Estimates from a network trained on simulations for possibly hypothetical materials (not first-principles results):

With ML-r2SCAN, we obtain for Ca₇NbSi₂N₉ [P2₁/m] a Poisson's ratio σ of 0.249. With ML-r2SCAN, we obtain for Ca₂Zn₄SbGe₃ [P6₃/mcm] an estimated SOC-corrected band gap of 0.00 eV. With ML-r2SCAN+rVV10, we obtain for BaLaCuSe₃ [Cmcm] a θ_D of 206 K. Calculations on Y4Sb4Te3Se9 [P21/m] with ML-r2SCAN+rVV10 and r2SCAN yield a hole-polaron mass m_pol of 0.66 m_0. With ML-r2SCAN, we obtain for ZnSn₂Pt₂ [P1] a lattice vibrational free energy at 100 K of 15.3 meV atom⁻¹. With ML-r2SCAN+rVV10 with HSE06 band edges, we obtain for the H interstitial in Cd₃BeTe₄ [I4̄2m] (in the growth that favours it most) (remark: further charges may be stable) a defect formation energy at the valence band maximum (q = -1) of 2.93 eV. Calculations on La₆NiIn₂ [P6̄2m] with ML-r2SCAN yield a root-mean-square Fermi velocity of 2.38 ×10⁵ m/s. Calculations on Ca₂AlBiB₆ [P31m] with ML-r2SCAN+rVV10 yield a bare Drude plasma energy of 4.10 eV. Calculations on K₃PbCl₅ [P4₁] with ML-r2SCAN+rVV10 yield a density-of-states mass m_d* for holes of 6.4 m_0. With ML-r2SCAN, we obtain for CoTc3Pd16Pt2 [C2/m] an absorptive part of the interband relative permittivity at 1.5 eV of 43.6. With ML-r2SCAN, we obtain for Tl₂CoS₂ [Ibam] an electron density-of-states effective mass of 2.7 m_0. Calculations on I4/mmm Pt2Si(112) on Pm-3m SrTl(111) with ML-r2SCAN+rVV10 yield a smallest cross-interface atomic separation of 2.78 Å.